Estimates from a network trained on simulations for real and hypothetical materials (not simulated directly)

C₂H₆CdN₈O₄ (space group C2/c), neutral H-site vacancy, hydrogen-rich environment by ML-r²SCAN+rVV10 => change in net magnetic moment 1.06 μB
BiBr₅RuSe (space group P6₃mc) by ML-r²SCAN+rVV10 and r²SCAN => largest longitudinal piezoelectric charge coefficient 4.5 pC/N
YKGa2Br6 (space group R3) by ML-r²SCAN + spin-orbit coupling => conduction-band spin splitting 20.9 meV
AlGa₄Zn₂ (space group Immm) by ML-r2SCAN meta-GGA => imaginary part of the interband dielectric function at 1 eV 78
Ga(010) on Nb-ended Nb2AlC(0001) (211 MAX structure) by ML-r²SCAN+rVV10 (remark: this method failed a lab check) => contact angle 0 deg
PrCd (110) on a Pd (100) substrate by ML-r²SCAN+rVV10 => work function difference (PrCd minus Pd) -1.73 eV
Lu2P4O13 (space group C2221) by ML-r2SCAN meta-GGA => normal-incidence reflectivity from ε_∞ 0.0579
CrIrRh₂ (space group P6̄m2) by ML-r2SCAN meta-GGA => magnetic moment 0.001 Bohr magnetons per atom
Ba₃P₁₄ (011) grown on Tl₂PtCl₆ (111) by ML-r²SCAN+rVV10 with HSE06 band edges => conduction band discontinuity ΔE_c (positive if higher in Ba₃P₁₄) 1.22 eV
TmCoO3 (space group Pnma) by ML-r²SCAN+U => C12 150 GPa
(001) CaGe₂O₅ surface (space group P4) by ML-r2SCAN meta-GGA => mean in-plane tensile surface stress -0.04 N/m
R-3c Ni3C(10-14) on Fm-3m Au(111), fit 4 by ML-r²SCAN+rVV10 => work function difference (Ni₃C minus Au) -0.67 eV
La₄Mo₄O₁₁ (space group Pbam) by ML-r²SCAN+U => birefringence at a wavelength of 589 nm 0.55
InIr₂La₇Rh₁₄Zn₈ (space group P2₁/m) by ML-r2SCAN meta-GGA => spin polarization of the current 6 %
Br₅K₂LuPbSe (space group Pmmn) by ML-r²SCAN+rVV10 and r²SCAN => wavenumber of the most intense infrared band 120 cm⁻¹
LiAgPdSe3 (space group Cc) by ML-r²SCAN + spin-orbit coupling => conduction-band spin splitting 6.7 meV
AgIrMn₃ (space group Cmcm) by ML-r2SCAN meta-GGA => lowest plasmon energy 12.6 eV
ScCrSb3 (space group Pbcm) by ML-r²SCAN+rVV10 => min(E_non-FM) − E_FM -36 meV per magnetic atom
TeVSbO6 (space group P42nm) by ML-r²SCAN+U and HSE06 => largest piezoelectric shear constant d 5.1 pC/N
GdN₆Si₃Sn₃V₅W (space group P6̄m2) by ML-r2SCAN meta-GGA => imaginary part of the interband dielectric function at 3 eV 13.8
(100) ordered Cs₁.₅Na₀.₅WS₄ surface (space group F222), from the bulk band edges by ML-HSE06 hybrid DFT => electron affinity χ 2.76 eV
Zr5Zn7Cu5Pt6Au (space group R3) by ML-r2SCAN meta-GGA => RMS Fermi velocity 3.33 ×10⁵ m/s
copper(II) pyrovanadate (Cu₂V₂O₇) (space group C2/c), temp. 300 K by ML-r2SCAN meta-GGA => anharmonic linewidth/frequency (heat-capacity-weighted, %) 4.73
Bi₂O₂Ra₅ (space group P4/mmm) by ML-r²SCAN+rVV10 shifted to the HSE06 gap => birefringence at a wavelength of 589 nm 0.26
AgAl₄Ni₅ (space group P4/mmm) by ML-r2SCAN meta-GGA => spectral reflectance R(λ) at 633 nm 54.8 %
GaAs₀.₅₆₂₅Sb₀.₄₃₇₅–Al₀.₃₇₅Ga₀.₆₂₅As heterointerface, pseudomorphic on InP(001) by ML-HSE06 + spin-orbit coupling => estimated band gap of GaAs₀.₅₆₂₅Sb₀.₄₃₇₅ 0.69 eV
CoGe₂Mn₃ (space group Amm2) by ML-r2SCAN meta-GGA => magnitude of the spin polarisation of the Fermi-level density of states 4.3 %
potassium hexacyanoplatinate(IV) (K₂Pt(CN)₆) (space group P3̄1m) by ML-r2SCAN meta-GGA => maximum phonon wavenumber 2331 cm⁻¹
BCs₂GaSe₄ (space group I4̄) by ML-r²SCAN shifted to the HSE06 gap => birefringence at a wavelength of 589 nm 0.127
BaBr₅Pr (space group C2/c) by ML-HSE06 hybrid DFT (remark: 4f levels left out) => estimated SOC-corrected band gap 4.27 eV
GaPd₆Ta (space group P4/mmm) by ML-r2SCAN meta-GGA => CIELAB lightness L* 83.1
GaInO₂Te₂Zn (space group Pm) by ML-r²SCAN+rVV10 and r²SCAN => max. e31,f (clamped film) 0.40 C/m²